Properties predicted by machine learning for known or invented materials

Within ML-r2SCAN+rVV10, trigonal In<sub>3</sub>MgSr<sub>2</sub> (#156) is found to have a predicted band gap of 0.00 eV. Within ML-r2SCAN meta-GGA, monoclinic PaLi<sub>4</sub>Se<sub>4</sub> (#12) (temperature: 300) is found to have an isotopically pure average lattice thermal conductivity at 300 K (r2SCAN, BTE) of 3.5 W m⁻¹ K⁻¹. triclinic Mn<sub>8</sub>NbHf<sub>3</sub> (#2) was studied in ML-r2SCAN meta-GGA, where its B<sub>0</sub> equals 90 GPa. the Ge/amorphous Ga<sub>0.6</sub>Ti<sub>0.4</sub>O<sub>1.7</sub> interface was studied in ML-r2SCAN with hybrid band edges (remark: a learned potential made the glass; this method failed a lab check), where its conduction band offset of Ga<sub>0.6</sub>Ti<sub>0.4</sub>O<sub>1.7</sub> with respect to Ge equals 1.40 eV. Within ML-HSE06+SOC, the junction between Si and In<sub>x</sub>Ga<sub>1−x</sub>P (x = 0.4375) on a (001) GaAs<sub>0.5</sub>P<sub>0.5</sub> substrate (remark: this method failed a lab check) is found to have a valence band offset of Si with respect to In<sub>0.4375</sub>Ga<sub>0.5625</sub>P of 0.16 eV. tetragonal GaLaNa<sub>2</sub>Se<sub>4</sub> (#121) was studied in ML-HSE06 hybrid DFT, where its predicted band gap equals 2.46 eV. Within ML-r2SCAN meta-GGA, monoclinic AlLaBa<sub>3</sub>GeO<sub>8</sub> (#7) is found to have a static dielectric constant ε<sub>0</sub> of 18.9. the junction between AlAs<sub>1−x</sub>Sb<sub>x</sub> (x = 0.5625) and In<sub>x</sub>Ga<sub>1−x</sub>As (x = 0.5625) on a (001) In<sub>0.8125</sub>Al<sub>0.1875</sub>As substrate was studied in ML-HSE06+SOC (remark: this method failed a lab check), where its valence band offset of AlAs<sub>0.4375</sub>Sb<sub>0.5625</sub> with respect to In<sub>0.5625</sub>Ga<sub>0.4375</sub>As equals -0.08 eV. the orthorhombic ZnY<sub>2</sub>MgO<sub>5</sub>(011) surface (#62) (from the bulk band edges) was studied in ML-r2SCAN meta-GGA, where its VBM depth below vacuum equals 5.09 eV. A Na-for-Cd substitution (Na<sub>Cd</sub>) in monoclinic CdAg<sub>2</sub>SiSe<sub>2</sub>S<sub>2</sub> (#5) was studied in an ML model of the study of a defect (r2SCAN, against HSE06's band edges) (remark: further charges may be stable), where its ΔH<sub>f</sub> of the defect at E<sub>F</sub> = E<sub>VBM</sub> + E<sub>g</sub>/2 in its most favorable growth limit equals 0.16 eV. A neutral O vacancy (Vac<sub>O</sub>) in triclinic V<sub>3</sub>Rh<sub>2</sub>GaO<sub>12</sub> (#2) (O-rich) was studied in ML-r2SCAN meta-GGA, where its formation energy equals 3.33 eV. Within ML-r2SCAN meta-GGA, rhombohedral AlOF (#166) (T = 300 K) is found to have a lattice contribution to thermal conductivity in the isotopically pure limit of 17.5 W m⁻¹ K⁻¹. Within ML-r2SCAN+D3, amorphous As<sub>7</sub>Ge<sub>23</sub>S<sub>45</sub>Si<sub>25</sub> (remark: a learned potential made the glass) is found to have a ΔE<sub>form</sub> of -0.30 eV per atom. A neutral O vacancy (Vac<sub>O</sub>) in trigonal In<sub>2</sub>V<sub>6</sub>O (#164) (O-rich) was studied in ML-r2SCAN meta-GGA, where its formation energy equals 5.18 eV. A Te-for-Sb substitution (Te<sub>Sb</sub>) in orthorhombic BiMgSr<sub>2</sub>Sb (#36) was studied in ML-r2SCAN+rVV10 with HSE06 band edges (remark: further charges may be stable), where its E(0/-1) - E<sub>VBM</sub> equals 1.39 eV. Within ML-r2SCAN meta-GGA, the orthorhombic SnCa<sub>4</sub>Li<sub>2</sub>Te<sub>3</sub>(102) surface (#59) is found to have a VBM depth below vacuum of 3.31 eV.